Estimates for ideal, clean interfaces

[ML-estimated r2SCAN+rVV10] rhombohedral Ni3S2(21-31)/cubic InAs(110) (remark: this method failed a lab check: work of separation): interface separation energy = 0.58 J/m^2